Estimated by a model fitted to DFT

- monoclinic HfO2 in P21/c, N on O's site next to P on O's site: ML-estimated HSE (remark: shallow levels aren't counted) transition level ε(0/2−) measured from the VBM 3.22 eV
- silicon, copper–lithium defect pair (Cu_i–Li_i): estimated HSE (remark: shallow levels aren't counted) transition level ε(+/0) measured from the VBM 0.93 eV
- 4H-SiC in P63mc, Sn on C's site next to a vacancy of C: ML-estimated HSE (remark: shallow levels aren't counted) transition level ε(2+/0) measured from the VBM 1.54 eV
- monoclinic IGZO in P2/m, monoclinic, sodium–silicon defect pair (Na_Ga–Si_Ga), alloy with ordered site occupancy: ML-predicted HSE (remark: shallow levels aren't counted) transition level ε(+/0) measured from the VBM 0.48 eV